Rough figures, taken from calculations and perturbed at random

4H-SiC (P63mc), Ga on Si's site next to a vacancy of C by approximate HSE06 => binding energy (positive if they attract) (Fermi level at the conduction band's bottom) -0.41 eV
bixbyite In2O3 (Ia-3, no. 206), complex formed by gallium incorporated on the indium sublattice and silicon incorporated on the indium sublattice by approximate HSE06 => binding energy (positive if they attract) (Ga_In(0) + Si_In(+1) → Ga_In–Si_In(+1)) 0.46 eV